Within ML-r2SCAN+rVV10 with HSE06 band edges, Fddd Sc2Te3(001) on P63mc GaN(10-10) is found to have a valence band discontinuity ΔE<sub>v</sub> (positive if higher in Sc<sub>2</sub>Te<sub>3</sub>) of 2.0 eV. Within ML-HSE, a C vacancy in C<sub>6</sub>H<sub>3</sub>F<sub>2</sub>SCs (P2<sub>1</sub>/c, no. 14) (remark: further charges may be stable) is found to have a (+/0) thermodynamic transition level above the valence band edge of 0.2 eV. the Ir(110)–monolayer ZrS<sub>3</sub> interface was studied in ML-r2SCAN+rVV10 with HSE06 band edges (remark: this method failed a lab check), where its Schottky barrier Φ<sub>n</sub> equals 0.3 eV. Within ML-r2SCAN+U, a neutral As vacancy in SnAsO<sub>2</sub> (C2/m, no. 12) (μ_As at the As-rich limit) is found to have an E<sub>form</sub> of 1.0 eV. Within ML-r2SCAN+rVV10, (La<sub>2</sub>O<sub>3</sub>)<sub>0.55</sub>(Bi<sub>2</sub>O<sub>3</sub>)<sub>0.45</sub> glass (remark: a learned potential made the glass) is found to have an E-modulus of 54 GPa. Sr0.5Pb0.5ZrO3/BaSn0.25Ti0.75O3 on LaInO3(001) was studied in an ML model of a dielectric-dependent hybrid + spin-orbit coupling (remark: this method failed a lab check), where its conduction band discontinuity ΔE<sub>c</sub> (positive if higher in BaSn<sub>0.25</sub>Ti<sub>0.75</sub>O<sub>3</sub>) equals -1.8 eV. Within ML-HSE, ScTeI (Pmmn, no. 59) is found to have an estimated energy gap of 1.3 eV. Within ML-r2SCAN+D3, Ge<sub>25</sub>Se<sub>22</sub>S<sub>53</sub> glass (at.%) (remark: a learned potential made the glass) is found to have a ΔE<sub>f</sub> of -0.2 eV/atom. Within ML-r²SCAN, the Ti<sub>3</sub>Ga/HfO<sub>2</sub> interface (remark: a learned potential made the glass) is found to have a rigid work of separation of 3.4 J/m². Ti<sub>2</sub>W<sub>8</sub>Se<sub>13</sub>S<sub>16</sub> (P-1, no. 2) was studied in ML-r2SCANh (remark: without LO-TO splitting), where its highest optical phonon frequency at Γ equals 490 cm-1. Within ML-r2SCAN+rVV10, (WO<sub>3</sub>)<sub>0.486</sub>(SiO<sub>2</sub>)<sub>0.432</sub>(B<sub>2</sub>O<sub>3</sub>)<sub>0.081</sub> glass (remark: a learned potential made the glass) is found to have an energy of formation of -2.5 eV/atom. K<sub>2</sub>Sb<sub>2</sub>SnSe<sub>6</sub> (C2/m, no. 12) was studied in ML-r2SCAN+rVV10, where its conduction-band effective mass equals 0.5 mₑ. Sr<sub>6</sub>CdAs<sub>5</sub>P<sub>3</sub>Pd<sub>6</sub> (P4mm, no. 99) was studied in ML-r²SCAN, where its modulus of elasticity in shear equals 37 GPa. The (11-26) face of yttrium indium nitride (Y<sub>4</sub>InN<sub>5</sub>) (R-3m, no. 166) was studied in ML-r2SCAN+rVV10, where its valence band maximum below the vacuum level equals 3.6 eV. Within ML-HSE06 + spin-orbit coupling, Al<sub>x</sub>Ga<sub>1−x</sub>As (x = 0.375)/Hg<sub>x</sub>Zn<sub>1−x</sub>S (x = 0.3125), pseudomorphic on GaAs(110) (remark: this method failed a lab check) is found to have a conduction band discontinuity ΔE<sub>c</sub> (positive if higher in Hg<sub>0.3125</sub>Zn<sub>0.6875</sub>S) of -0.9 eV. Within ML-r2SCAN with HSE06's shift, P<sub>0.64</sub>Al<sub>0.25</sub>Si<sub>0.11</sub>O<sub>1.386</sub>N<sub>0.539</sub> glass (remark: a learned potential made the glass; this method failed a lab check) is found to have an estimated Tauc gap of 5.9 eV. barium vanadium oxide (BaV<sub>10</sub>O<sub>15</sub>) (Cmce, no. 64) was studied in ML-r2SCAN+U and HSE06, where its low-frequency dielectric constant equals 18. Within ML-HSE, cesium lithium molybdenum oxide (Cs<sub>2</sub>LiMoO<sub>4</sub>) (Cmm2, no. 35) is found to have an ε<sub>∞</sub> of 3.1. gallium platinum oxide (Ga<sub>6</sub>PtO<sub>12</sub>) (R-3, no. 148) was studied in ML-r²SCAN, where its formation energy per atom equals -1.6 eV/atom. Within ML-r²SCAN, (SnO<sub>2</sub>)<sub>0.633</sub>(Ga<sub>2</sub>O<sub>3</sub>)<sub>0.13</sub>(TiO<sub>2</sub>)<sub>0.237</sub> glass (remark: a learned potential made the glass) is found to have a DC dielectric constant of 15. Within ML-r2SCAN+rVV10 with HSE06 band edges, orthorhombic Rb<sub>2</sub>ZnCl<sub>4</sub>(010) with a D03 Fe<sub>3</sub>Si(111) overlayer (remark: this method failed a lab check) is found to have a Schottky barrier Φ<sub>n</sub> of 1.6 eV. Within ML-r2SCAN+rVV10 with HSE06 band edges, Pb(111) on BeAl2O4(100) (olivine structure) is found to have a Schottky barrier Φ<sub>n</sub> of 4.9 eV. Ge<sub>27</sub>P<sub>27</sub>Te<sub>18</sub>Se<sub>28</sub> glass (at.%) was studied in ML-r²SCAN (remark: a learned potential made the glass), where its DC dielectric constant equals 17. the Co-Ir-Mg compound Co<sub>8</sub>IrMg<sub>23</sub> (P4/nmm, no. 129) was studied in ML-r²SCAN, where its compression modulus equals 61 GPa. The (0 1 0) face of molybdenum triselenide (Pbcn, no. 60) was studied in ML-GGA-PBEsol, where its valence band maximum below the vacuum level equals 5.1 eV. As<sub>39</sub>Te<sub>45</sub>Se<sub>16</sub> glass (at.%) was studied in ML-HSE (remark: a learned potential made the glass), where its estimated E<sub>g</sub> excluding tail states equals 1.5 eV. Within an ML model of a dielectric-dependent hybrid + spin-orbit coupling, BaTiO<sub>3</sub>/NaSbO<sub>3</sub>, pseudomorphic on AgNbO<sub>3</sub>(001) (remark: this method failed a lab check) is found to have a valence band discontinuity ΔE<sub>v</sub> (positive if higher in BaTiO<sub>3</sub>) of 1.0 eV. Within ML-r2SCAN+rVV10 with HSE06 band edges, Fm-3m ZrN(100) on P21/c Ba2Bi2O5(10-1) (remark: this method failed a lab check) is found to have a Schottky barrier Φ<sub>n</sub> of -0.2 eV. Within ML-r²SCAN, NiGeAs (Pmmn, no. 59) is found to have a formation energy per atom of -0.2 eV/atom. Within ML-r²SCAN, the (116) surface of ZrRu (P42/nmc) is found to have a γ<sub>surf</sub> of 2.5 J/m². Within an ML model of the study of a defect (r2SCAN, against HSE06's band edges), interstitial H in Cu<sub>4</sub>Si<sub>4</sub>As<sub>4</sub>SeS<sub>3</sub> (R3m, no. 160) (remark: further charges may be stable) is found to have an E<sub>form</sub> (mid-gap Fermi level, growth conditions favoring the defect) of 1.6 eV. Within ML-r²SCAN, the CaAl<sub>2</sub>/ZnTe(110) contact is found to have an interfacial energy γ of -0.4 J/m².